According to ML-r²SCAN, monoclinic Mg₃Be₃In₄Se₁₂ (Cc, monoclinic) has a bulk modulus K of 47 GPa.
At the ML-HSE06+SOC level, InGaP (50% In)/InGaAs (18.75% In) on Hg₀.₃₁₂₅Mg₀.₆₈₇₅S(110) (remark: this method failed a lab check) shows a CBO (In₀.₁₈₇₅Ga₀.₈₁₂₅As − In₀.₅Ga₀.₅P) of -0.3 eV.
According to ML-r²SCAN+rVV10, PaZnAgCl8 (P3m1) has a modulus of rigidity (G) of 6 GPa.
According to ML-HSE06+SOC, Si₀.₆₂₅Ge₀.₃₁₂₅Sn₀.₀₆₂₅/In₀.₁₈₇₅Ga₀.₈₁₂₅As₀.₂₅P₀.₇₅ on GaAs(110) (remark: this method failed a lab check) has a CBO (In₀.₁₈₇₅Ga₀.₈₁₂₅As₀.₂₅P₀.₇₅ − Si₀.₆₂₅Ge₀.₃₁₂₅Sn₀.₀₆₂₅) of 0.4 eV.